Formula & Space group & Case & Method & Median heat-carrier MFP [nm] \\
\hline
monoclinic Ag₂ZrS₃ & Cc & at T = 300 K & ML-r2SCAN meta-GGA & 3.8 \\
monoclinic BaW₂O₆ & C2/m & at T = 300 K & ML-r2SCAN+U & 15.1 \\
triclinic Fe₄Hg₇S₂O₁₉ & P-1 & at T = 300 K & ML-r2SCAN meta-GGA & 9.6 \\
monoclinic Pr(OH)₂Cl & P2₁/m & at T = 300 K & ML-r2SCAN+rVV10 & 19.8 \\
rhombohedral Ba₂NdAsO₆ & R-3 & at T = 300 K & ML-r2SCAN meta-GGA & 3.49 \\
orthorhombic Y₄TeCl₄O₃ & P2₁2₁2₁ & at T = 300 K & ML-r2SCAN+rVV10 & 9.5 \\
monoclinic Ca₂BiTlO₆ & P2₁/c & at T = 300 K & ML-r2SCAN meta-GGA & 12.9 \\
orthorhombic Lu₄Ga₄Ge₂S₇O₇ & Pmn2₁ & at T = 300 K & ML-r2SCAN meta-GGA & 42 \\
orthorhombic Ba₂Ge₄HBrO₉ & Cmcm & at T = 300 K & ML-r2SCAN meta-GGA & 16.5 \\
monoclinic BaZn₃S₉ & P2₁/m & at T = 300 K & ML-r2SCAN meta-GGA & 29.0 \\
Dy2Ni2O7 & Fd-3m & at 300 K & ML-r2SCAN+U & 99 \\
cubic Tb₃Cu₃Sb₄ & I-43d & at T = 300 K & ML-r2SCAN meta-GGA & 32.6 \\
CdSb2F8 & P4/mcc & at 300 K & ML-r2SCAN meta-GGA & 5.6 \\
rhombohedral Ba₃AuGaS₆ & R-3c & at T = 300 K & ML-r2SCAN+rVV10 & 24.9 \\
cubic CrSbS & P2₁3 & at T = 300 K & ML-r2SCAN meta-GGA & 172 \\
rhombohedral InSiSe₃ & R-3 & at T = 300 K & ML-r2SCAN meta-GGA & 62 \\
monoclinic Na₂CeS₃ & C2/m & at T = 300 K & ML-r2SCAN meta-GGA & 17.9 \\
monoclinic CaNiFe₄O₈ & C2/m & at T = 300 K & ML-r2SCAN+U & 60 \\
monoclinic SrCa₂Mg₂P₄ & Pm & at T = 300 K & ML-r2SCAN meta-GGA & 27.7 \\
monoclinic CuCrTiO₄ & P2₁ & at T = 300 K & ML-r2SCAN+U & 18.3 \\
rhombohedral Be₃ZnP₈H₈O₂₈ & R-3 & at T = 300 K & ML-r2SCAN meta-GGA & 24.0 \\
monoclinic Sr₂NbN₃ & C2/c & at T = 300 K & ML-r2SCAN meta-GGA & 18.7 \\
MnGa2SeS3 & P1 & at 300 K & ML-r2SCAN meta-GGA & 115 \\
BaYAgS3 & C2/m & at 300 K & ML-r2SCAN+rVV10 & 21.0 \\